Approximate values from a learned model for real and hypothetical materials (not first-principles results):

- Bi2Si3O9 (space group P6_3/m), point defect C_O: ML-HSE06 (remark: further charges may be stable) transition level below conduction band (+1/0) 2.9 eV
- AgCd2GaSe4 (space group I-42m), Tm on Cd's site: ML-r2SCAN+rVV10 with HSE06 band edges (remark: further charges may be stable; 4f levels left out) transition level below conduction band (+1/0) 0.0 eV